Estimated by a model fitted to DFT

compound	system	functional	result
zinc-blende CdTe	Ta_Cd-Ti_Cd pair	ML-HSE06	binding energy with the Fermi level at the valence band's top -0.48 eV
α-quartz SiO2	Mg atom occupying a Si site paired with a Cu_i interstitial	estimated HSE06	binding energy for all-neutral constituents 7.02 eV